## CaRh$_2$Zn$_3$ (P6/mmm)
ML-r2SCAN results
imaginary part of the dielectric constant due to interband transitions at 0.75 eV: 46.0

## UNi$_2$In (Fm$\bar{3}$m)
ML-r2SCAN results
imaginary part of the dielectric constant due to interband transitions at 0.75 eV: 53

## Ca4Sc9In6Ga2Ir3 (Cmmm)
ML-r2SCAN results
imaginary part of the dielectric constant due to interband transitions at 0.75 eV: 37.7

## Y$_2$InBi$_2$ (Imm2)
ML-r²SCAN+rVV10 results
imaginary part of the dielectric constant due to interband transitions at 0.75 eV: 20.8

## Hf6Mn12CrIn9Rh12 (Pmmn)
ML-r2SCAN results
imaginary part of the dielectric constant due to interband transitions at 0.75 eV: 38.3

## SrFe$_9$Ni$_3$Pt$_5$ (P2$_1$2$_1$2$_1$)
ML-r2SCAN results
imaginary part of the dielectric constant due to interband transitions at 0.75 eV: 47.6

## Sc2Al3Rh2O11 (P63/mcm)
ML-r2SCAN results
imaginary part of the dielectric constant due to interband transitions at 0.75 eV: 1.36

## Ce$_3$Rh (Pm$\bar{3}$m)
ML-r2SCAN results
imaginary part of the dielectric constant due to interband transitions at 0.75 eV: 72

## Cu4ZnAu3 (I4/mmm)
ML-r2SCAN results
imaginary part of the dielectric constant due to interband transitions at 0.75 eV: 32.5

## ZnCrPdRh$_3$ (C2/m)
ML-r2SCAN results
imaginary part of the dielectric constant due to interband transitions at 0.75 eV: 92

## Pd$_8$In$_2$Zn (C2/m)
ML-r2SCAN results
imaginary part of the dielectric constant due to interband transitions at 0.75 eV: 39.1

## Au2As (P4/nmm)
ML-r2SCAN results
imaginary part of the dielectric constant due to interband transitions at 0.75 eV: 35.5